ML estimates for materials that may not exist.

* NaZnP3O9 in P212121: ML-DFT (r2SCAN) average speed of sound 3.89 km/s
* Sr$_6$Se$_5$Te in C2/m, no. 12: ML-r²SCAN+rVV10 average speed of sound 2.79 km/s
* CaScRh6 in P-6m2: ML-DFT (r2SCAN) average speed of sound 2.94 km/s
* CaY5Mg10Ir2Au5 in P1: ML-DFT (r2SCAN) average speed of sound 2.08 km/s
* La$_2$Ti$_4$O$_{11}$ in P2$_1$, no. 4: ML-DFT (r2SCAN) average speed of sound 3.91 km/s
* Sc$_6$AlSe$_2$ in P4/mmm, no. 123: ML-DFT (r2SCAN) average speed of sound 3.82 km/s
* Gd$_4$SiS$_3$ in I4/mmm, no. 139: ML-r²SCAN+rVV10 average speed of sound 3.18 km/s
* TaMoSe2S2 in P-6m2: ML-r²SCAN+rVV10 average speed of sound 2.39 km/s
* Ba$_6$In$_{10}$Te$_{15}$Se$_6$ in C2/m, no. 12: ML-r²SCAN+rVV10 average speed of sound 1.75 km/s
* TiNbCu$_2$Si$_4$ in Amm2, no. 38: ML-DFT (r2SCAN) average speed of sound 4.80 km/s
* Ca5Eu2Al3Co2Rh3 in Cm: ML-DFT (r2SCAN) average speed of sound 2.36 km/s
* Ba3CaGe2O8 in P-3m1: ML-DFT (r2SCAN) average speed of sound 3.15 km/s
* Y2CaGe2 in C2/m: ML-DFT (r2SCAN) average speed of sound 3.29 km/s
* Sr$_6$Mn$_8$Bi$_2$WO$_{21}$ in Pm, no. 6: ML-r²SCAN+U average speed of sound 3.21 km/s
* SrMn(CO$_3$)F$_2$ in P6$_3$/m, no. 176: ML-r²SCAN+U average speed of sound 3.09 km/s
* C$_{11}$H$_{10}$Cl$_2$CuIN$_2$Se$_2$ in P-1, no. 2: ML-r²SCAN+rVV10 average speed of sound 1.61 km/s
* strontium pyrotantalate in Fd-3m, no. 227: ML-DFT (r2SCAN) average speed of sound 4.26 km/s
* La$_4$Tl$_3$Ni$_8$Mo$_6$ in P-3m1, no. 164: ML-DFT (r2SCAN) average speed of sound 2.24 km/s
* Mn2FePt9 in P4/mmm: ML-DFT (r2SCAN) average speed of sound 2.56 km/s
* Cs$_2$MgF$_4$ in I4/mmm, no. 139: ML-DFT (r2SCAN) average speed of sound 2.14 km/s
* MnTaO$_3$F in P-1, no. 2: ML-r²SCAN+U average speed of sound 2.96 km/s
* CaCoTe in P6$_3$/mmc, no. 194: ML-DFT (r2SCAN) average speed of sound 2.72 km/s
* K$_3$BiAsPO$_8$ in P2$_1$/m, no. 11: ML-DFT (r2SCAN) average speed of sound 2.58 km/s
* K$_4$CuNiF$_8$ in I4/mmm, no. 139: ML-r²SCAN+U average speed of sound 2.99 km/s
* thulium disulfide in P4/nmm, no. 129: ML-r²SCAN+rVV10 average speed of sound 3.04 km/s
* MnAgSbMo$_6$S$_{12}$ in Imma, no. 74: ML-DFT (r2SCAN) average speed of sound 2.83 km/s
* Sn2SeS3 in R-3m: ML-r²SCAN+rVV10 average speed of sound 2.42 km/s
* La$_2$InGe in Amm2, no. 38: ML-DFT (r2SCAN) average speed of sound 2.55 km/s
* Sr$_2$Pt$_3$GaSi$_4$ in P-4m2, no. 115: ML-DFT (r2SCAN) average speed of sound 2.59 km/s
* NaBiP$_2$Se$_6$ in P2$_1$, no. 4: ML-r²SCAN+rVV10 average speed of sound 1.70 km/s
* ZnCu$_2$In in P4mm, no. 99: ML-DFT (r2SCAN) average speed of sound 2.12 km/s
* Hf$_2$CS in P6$_3$/mmc, no. 194: ML-DFT (r2SCAN) average speed of sound 3.80 km/s